Machine-learning estimates, not calculations

| compound | symmetry | case | theory | result |
|---|---|---|---|---|
| ferroelectric orthorhombic HfO2 | - | O-Li pair (O_i–Li_Hf) | estimated DFT-HSE06 | E_bind (neutral defects, > 0 is attractive) 1.77 eV |
| anatase TiO2 | - | Cu-S pair (Cu_i–S_O) | ML-DFT-HSE06 | E_bind (S_O⁶⁺ + Cu_i⁺ → (S_O-Cu_i)⁷⁺, > 0 is attractive) -0.24 eV |
| sapphire (Al2O3) | - | Sr-Sc pair (Sr_Al–Sc_Al) | surrogate DFT-HSE06 | E_bind (Sc_Al⁰ + Sr_Al⁰ → (Sc_Al-Sr_Al)⁰, > 0 is attractive) 0.34 eV |
| alpha-quartz SiO2 | - | Na-F pair (Na_Si–F_O) | estimated DFT-HSE06 | E_bind (F_O⁺ + Na_Si⁰ → (F_O-Na_Si)⁺, > 0 is attractive) 2.73 eV |
| zincblende ZnS | #216 | vacancy-Se pair (Vac_Zn–Se_S) | surrogate DFT-HSE06 | E_bind (Se_S⁺ + Vac_Zn⁰ → (Se_S-Vac_Zn)⁺, > 0 is attractive) 1.1 eV |
| MgO | - | As-Al pair (As_Mg–Al_Mg) | estimated DFT-HSE06 | E_bind (Al_Mg⁺ + As_Mg⁻ + 2 e⁻ → (Al_Mg-As_Mg)²⁻, > 0 is attractive) 1.33 eV |
| 3C-SiC | F-43m | Ge on Si's site next to interstitial F | ML-DFT-HSE06 | E_bind (neutral defects, > 0 is attractive) -0.02 eV |
| Si | - | Na-Na pair (Na_i–Na_i) | surrogate DFT-HSE06 | E_bind (Na_i⁺ + Na_i⁺ + 2 e⁻ → (Na_i-Na_i)⁰, > 0 is attractive) -0.03 eV |
| GaAs | - | Ni-Mo pair (Ni_i–Mo_Ga) | estimated DFT-HSE06 | E_bind (Mo_Ga⁺ + Ni_i⁰ → (Mo_Ga-Ni_i)⁺, > 0 is attractive) 0.23 eV |
| A-La2O3 | - | Li-As pair (Li_i–As_O) | ML-DFT-HSE06 | E_bind (As_O³⁺ + Li_i⁺ → (As_O-Li_i)⁴⁺, > 0 is attractive) -0.07 eV |
| zincblende SiGe | - | Ga-C pair (Ga_Si–C_Si), compositionally ordered alloy | estimated DFT-HSE06 | E_bind (neutral defects, > 0 is attractive) 0.09 eV |
| wurtzite ZnO | P63mc | Ag on Zn's site next to Cu on Zn's site | ML-predicted DFT-HSE06 | E_bind (Ag_Zn⁰ + Cu_Zn⁰ → (Ag_Zn-Cu_Zn)⁰, > 0 is attractive) 0.26 eV |
| wurtzite GaN | P63mc | Ge on Ga's site next to Ni on Ga's site | ML-predicted DFT-HSE06 | E_bind (Fermi energy at mid-gap, > 0 is attractive) 0.42 eV |
| β-Ga2O3 | C2/m | Mo on Ga's site next to interstitial N | surrogate DFT-HSE06 | E_bind (Mo_Ga⁺ + N_i⁺ → (Mo_Ga-N_i)²⁺, > 0 is attractive) 0.46 eV |
| zinc-blende GaP | F-43m | Sc on Ga's site next to Te on P's site | estimated DFT-HSE06 | E_bind (neutral defects, > 0 is attractive) 0.07 eV |
| InGaZnO4 | P2/m | Cd on In's site next to interstitial O, an ordered alloy | ML-predicted DFT-HSE06 | E_bind (neutral defects, > 0 is attractive) 0.9 eV |
| diamond (C) | - | N-Mg pair (N_i–Mg_C) | estimated DFT-HSE06 | E_bind (Mg_C⁻ + N_i⁰ → (Mg_C-N_i)⁻, > 0 is attractive) 3.52 eV |
| rhombohedral LaAlO3 | R-3c | Be on La's site next to W on Al's site | ML-DFT-HSE06 | E_bind (Be_La⁻ + W_Al²⁺ → (Be_La-W_Al)⁺, > 0 is attractive) 0.92 eV |
| molybdenite (MoS2) | #194 | Si-Cl pair (Si_Mo–Cl_S) | ML-DFT-HSE06 | E_bind (neutral defects, > 0 is attractive) 1.45 eV |
| Ge | - | Ru-Ga pair (Ru_Ge–Ga_Ge) | estimated DFT-HSE06 | E_bind (Ga_Ge⁻ + Ru_Ge²⁺ → (Ga_Ge-Ru_Ge)⁺, > 0 is attractive) 0.79 eV |
| HfSiO4 | #141 | Si-Ge pair (Si_Hf–Ge_Hf) | surrogate DFT-HSE06 | E_bind (Fermi energy at the conduction band edge, > 0 is attractive) -0.6 eV |
| monoclinic ZrO2 | P21/c | C on O's site next to interstitial O | estimated DFT-HSE06 | E_bind (C_O⁴⁺ + O_i²⁻ → (C_O-O_i)²⁺, > 0 is attractive) 4.17 eV |
| Cu2O | #224 | Sr-Lu pair (Sr_Cu–Lu_Cu) | ML-DFT-HSE06 | E_bind (Lu_Cu⁺ + Sr_Cu⁺ → (Lu_Cu-Sr_Cu)²⁺, > 0 is attractive) -0.17 eV |
| antiferrodistortive SrTiO3 | - | Mg-C pair (Mg_Sr–C_Sr) | surrogate DFT-HSE06 | E_bind (Fermi level at the host's own trapped hole's level, > 0 is attractive) 0.34 eV |